Machine-learning estimates for materials that may not exist (not simulated directly)

With ML-r²SCAN, we obtain for LaPtAuSi2 (space group I-4m2) a rigidity modulus of 58 GPa.